Properties predicted by machine learning for known or invented materials (not calculations)

1. HgCaTe2 [Pna21]: ML-r²SCAN+rVV10 (remark: without LO-TO splitting) highest phonon wavenumber at q = 0 (without LO–TO splitting) 202 1/cm
2. β-Al<sub>1.25</sub>In<sub>0.5</sub>Ga<sub>0.25</sub>O<sub>3</sub>/β-AlIn<sub>0.5</sub>Ga<sub>0.5</sub>O<sub>3</sub> interface on β-Al<sub>0.5</sub>In<sub>0.25</sub>Ga<sub>1.25</sub>O<sub>3</sub>(001): an ML model of a dielectric-dependent hybrid + SOC (remark: this method failed a lab check) valence-band offset (β-Al<sub>1.25</sub>In<sub>0.5</sub>Ga<sub>0.25</sub>O<sub>3</sub> minus β-AlIn<sub>0.5</sub>Ga<sub>0.5</sub>O<sub>3</sub>) -0.14 eV
3. monoclinic InTaO<sub>4</sub> [C2/m]: ML-HSE06 electronic part of the relative permittivity (ε<sub>el</sub>) 3.66
4. triclinic La<sub>4</sub>In<sub>8</sub>Fe<sub>2</sub>SnPd<sub>4</sub> [P1]: ML-r²SCAN plasma frequency 2.08 eV
5. triclinic CaAsOF<sub>5</sub> [P1]: ML-r²SCAN hole effective mass m<sub>p</sub>* 14.4 m_0
6. a-ZnTaO<sub>x</sub>N<sub>y</sub> (Zn:Ta = 86:14, O:N = 68:32): ML-r²SCAN+rVV10 (remark: a learned potential made the glass) E-modulus 99 GPa
7. a-P<sub>0.57</sub>Y<sub>0.28</sub>Ti<sub>0.15</sub>O<sub>2.145</sub>: ML-r²SCAN (remark: a learned potential made the glass) zero-frequency dielectric constant 9.7
8. Ac(HF)(BF4)2F [P21/m], Ca on Ac's site, in the growth that favours it most: ML-r²SCAN with HSE06 band edges (remark: further charges may be stable) formation energy with the Fermi level at midgap -0.93 eV
9. tetragonal Nb<sub>4</sub>O<sub>5</sub>(201) surface [P4<sub>2</sub>/nmc]: an ML model of the study of adsorption in HSE06+D4 (starting from r²SCAN's structures) E<sub>ads</sub>(H) from HSE06+D4 -1.08 eV
10. H15C15N3Cl4O4 [C2/c]: ML-r²SCAN+rVV10 hole effective mass m<sub>p</sub>* 9.7 m_0
11. a-Si<sub>0.59</sub>Te<sub>0.41</sub>: ML-r²SCAN+rVV10 (remark: a learned potential made the glass) E-modulus 37.3 GPa
12. film of hexagonal PbI<sub>2</sub>(0001) [4H polytype] on tetragonal ZrO<sub>2</sub>(001): ML-r²SCAN+rVV10 (remark: this method failed a lab check) interfacial work of separation 0.23 J m-2